## silicon yttrium strontium oxynitride glass (Y/(Si+Y+Sr) = 0.34, Sr/(Si+Y+Sr) = 0.32, N/(N+O) = 0.32)
an ML model of a learned potential results
mass per unit volume: 4.21 g/cm³

## Ge0.43Se0.22S0.18Si0.17 glass
ML-HSE results
remark: a learned potential made the glass
predicted electronic gap not counting tail states: 1.81 eV

## Rb3TeAs3Se8 (P-1)
ML-r²SCAN+rVV10 results
εs: 9.7

## amorphous Ga70Ge22Al5Zn3 oxide
ML-r²SCAN results
remark: a learned potential made the glass
static dielectric constant ε0: 10.5

## SrVZnRuO6 (Pc)
ML-HSE06, on the structure from r²SCAN results
high-frequency dielectric constant ε∞: 6.19

## Ca2ZrWO6 (P-1)
ML-r²SCAN results
electron effective mass m*: 1.12 m_e

## RbBC2F8 (P21/m)
ML-HSE results
predicted energy gap: 8.94 eV

## ZnO(0001) contacted by Er
ML-r²SCAN results
interfacial energy: -7.10 J/m2